Values estimated by a neural network for real and hypothetical materials (not calculations):

## Cs3Mg2Ge9Br25 (Cc)
ML-HSE results
predicted bandgap: 3.00 eV

## CaSrSi (Pnma)
ML-G0W0 with spin-orbit coupling results
predicted bandgap: 0.94 eV

## Ra3SrOs2O9 (P-3m1)
ML-HSE results
predicted bandgap: 2.41 eV

## Cu6Ba2As3 (P-62m)
ML-HSE results
predicted bandgap: 0.00 eV

## LiSr2InGe2 (Pnma)
ML-HSE results
predicted bandgap: 0.19 eV

## Si2CTe (P-421m)
ML-HSE results
predicted bandgap: 0.67 eV

## NiCeP2O8 (P-3m1)
ML-HSE results
predicted bandgap: 2.18 eV

## Rb6BaCl8 (Fm-3m)
ML-HSE results
predicted bandgap: 6.37 eV